Machine-learning estimates, not calculations

Tl (0001)/TaB (101) (CrB type) stack
functional: estimated r2SCAN+rVV10
remark: this method has passed no lab check, and failed one on pairs that react
separation work: 1.8 J/m²

Co₂MnGe (100) on top of Ge (111)
functional: estimated r2SCAN+rVV10
remark: this method failed a lab check: work of separation
ideal work of separation (W_sep): 3 J/m²

TiTc (110) on top of Mg₂Ge (110)
functional: estimated r2SCAN+rVV10
remark: this method failed a lab check: work of separation
ideal work of separation (W_sep): 3.1 J/m²

Mo₃B₂ (201) on top of ZrSi₂ (010)
functional: estimated r2SCAN+rVV10
ideal work of separation (W_sep): 4 J/m²

Pt₆Si₅ (001) on top of FePt (101)
functional: estimated r2SCAN+rVV10
ideal work of separation (W_sep): 3.8 J/m²

monoclinic HfO₂ (111) on top of YCuS₂ (100)
functional: estimated r2SCAN+rVV10
ideal work of separation (W_sep): 1.1 J/m²

V₃Si (100) on top of SrMg (100)
functional: estimated r2SCAN+rVV10
ideal work of separation (W_sep): 2.3 J/m²

TaSi₂ (101̄1) on top of Ti (101̄0)
functional: estimated r2SCAN+rVV10
ideal work of separation (W_sep): 4.6 J/m²